A fitted model's guesses:

At the ML-r2SCAN+rVV10 level, the interface between CoAl (110) and OsB₂ (110) (remark: this method failed a lab check) shows an interfacial cleavage energy of 4.02 J/m^2.
According to ML-HSE06 hybrid DFT, ReAlSi [Cmcm] has an estimated Eg of 0.81 eV.